These calculated values have been blurred a little, so none is exact

We ran approximate DFT (r2SCAN) on Co migration by the interstitial mechanism in Ga2O3 [C2/m] (β-phase, charge +1, unpaired electrons: 2) and found that its migration barrier (along [0 1 0]) is 0.06 eV. When B on Si's site next to interstitial Cr in diamond cubic Si [Fd-3m] is calculated with approximate hybrid DFT (HSE06), the transition level above valence band (+1/0) is -0.15 eV. When Zn on In's site next to Zn on In's site in zinc-blende InP [F-43m] is calculated with approximate hybrid DFT (HSE06) (remark: the host may rearrange around Zn_In–Zn_In(0)), the binding energy (positive if they attract) (between neutral defects) is -0.3 eV. We ran approximate DFT (r2SCAN) on Ca migration by the interstitial mechanism in MoS2 [P63/mmc] (bulk 2H, charge +2) (remark: r2SCAN's barrier changed by -0.28 eV from the smaller supercell to the larger, so it may not be converged in the cell's size) and found that its migration barrier (within the (0 0 1) plane) is 1.1 eV. We ran approximate hybrid DFT (HSE06) on the Vac_Ga–F_i pair in wurtzite GaN (remark: v_Ga–F_i can rearrange into a lower defect; F_i can rearrange into a lower defect) and found that its binding energy (positive if they attract) (v_Ga(0) + F_i(-1) → v_Ga–F_i(-1)) is 2.17 eV. When the Nb_W–P_Se pair in 2H-WSe2 [P6_3/mmc, No. 194] is calculated with approximate hybrid DFT (HSE06), the transition level above valence band (0/-1) is 0.25 eV. When interstitial N diffusion in cubic GaSb [F-43m, No. 216] (zinc-blende, q=-1) is calculated with approximate DFT (r2SCAN) (remark: r2SCAN's barrier changed by -0.35 eV from the smaller supercell to the larger, so it may not be converged in the cell's size; The final single points moved r2SCAN's barrier by +0.31 eV, so it depends on the k-points, or on which electronic state a run finds), the migration barrier (in all three dimensions) is 0.98 eV. We ran approximate hybrid DFT (HSE06) on Ge on Al's site next to Ge on Al's site in alpha-Al2O3 [R-3c] (remark: some electrons of Ge_Al–Ge_Al(-4) may be the host's own) and found that its transition level above valence band (-2/-4) is 8.16 eV. When Ge on Zr's site next to Ge on Zr's site in monoclinic ZrO2 [P21/c] is calculated with approximate hybrid DFT (HSE06), the binding energy (positive if they attract) (Fermi level at the host's own trapped hole's level) is 0.19 eV. When the N_Te–Vac_Zn pair in zinc-blende ZnTe is calculated with approximate hybrid DFT (HSE06) (remark: N_Te–v_Zn(+2) can rearrange into a lower defect; the host may rearrange around N_Te–v_Zn(+2); N_Te–v_Zn can rearrange into a lower defect), the binding energy (positive if they attract) (Fermi level at the valence band's top) is 0.67 eV. We ran approximate hybrid DFT (HSE06) on the In_Hf–Mg_Hf pair in baddeleyite-type HfO2 and found that its binding energy (positive if they attract) (In_Hf(-1) + Mg_Hf(0) → In_Hf–Mg_Hf(-1)) is 0.46 eV. We ran approximate DFT (r2SCAN) on interstitial Zr diffusion in cubic Al5Y3O12 [Ia-3d, No. 230] (garnet, q=+2) (remark: At the highest saddle the closed shell isn't the lowest electronic state; If the spin changes on the way, to 2 unpaired electrons, the barrier in r2SCAN could be as low as 1.94 eV; If the spin changes on the way, to 2 unpaired electrons, the barrier in HSE06 could be as low as 2.12 eV) and found that its migration barrier (in all three dimensions) is 2.5 eV. We ran approximate hybrid DFT (HSE06) on N on O's site next to N on O's site in rutile GeO2 [P42/mnm] and found that its transition level above valence band (-1/-2) is 2.17 eV. We ran approximate hybrid DFT (HSE06) on the Al_Zn–Mg_Zn pair in wurtzite ZnO and found that its binding energy (positive if they attract) (Fermi level at mid-gap) is -0.03 eV. We ran approximate DFT (r2SCAN) on interstitial Au diffusion in cubic BAs [F-43m, No. 216] (zinc-blende, q=+1) and found that its migration barrier (in all three dimensions) is 0.16 eV. When the Vac_O–Vac_Ti pair in anatase TiO2 is calculated with approximate hybrid DFT (HSE06) (remark: the host may rearrange around v_O–v_Ti(+1)), the transition level above valence band (+1/-2) is 1.73 eV.